Compound  Space group  Case  Method  Remark  Result
Mn2Ti  P63/mmc, hexagonal  neutral Ti monovacancy, Ti-rich  ML-DFT (r2SCAN)  -  E_form 3.8 eV
GaAsP (87.5% P)–AlAsP (50% P) heterointerface on a (001) GaP substrate  -  -  ML-HSE06 + spin-orbit coupling  this method failed a lab check  conduction band offset of the second layer with respect to the first layer -0.6 eV
AlIn7Sb4As4  Pm, monoclinic  -  ML-r2SCAN+rVV10  -  G 27 GPa
Cr2AlC (0001) on a hexagonal CdS (11-20) substrate  -  -  ML-r2SCAN+rVV10 with HSE06 band edges  this method failed a lab check  n-type Schottky barrier -0.1 eV
Mg3(BO3)2  Pnnm  -  ML-DFT (r2SCAN)  -  m_h* 4 mₑ
Fe2LiNaSe4  P1, triclinic  -  ML-r2SCAN+rVV10  -  formation energy -0.7 eV per atom
Hf (10-10)/WSSe monolayer (S side down) contact  -  -  ML-r2SCAN+rVV10 with HSE06 band edges  this method failed a lab check  n-type Schottky barrier 0.9 eV
Bi2PrO4Cl  P4/mmm, tetragonal  (100) face  ML-r2SCAN+rVV10  4f levels left out  IP 5.9 eV
NaLuSe2O8  P-1, triclinic  substitutional N on the O site  ML-hybrid DFT (HSE06)  further charges may be stable  (0/-) level relative to the valence band maximum 3.3 eV
NbCa8GeO7  Pm-3m, cubic  -  ML-DFT (r2SCAN)  without LO-TO splitting  highest Γ-point phonon frequency 495 cm-1
Bi4Sn3TeS8  Pbcm, orthorhombic  -  ML-r2SCAN+rVV10  -  formation energy -0.4 eV per atom
Ga6Cr4Se15  Cm  (010) surface, from the bulk band edges  ML-hybrid DFT (HSE06)  -  IP 5.8 eV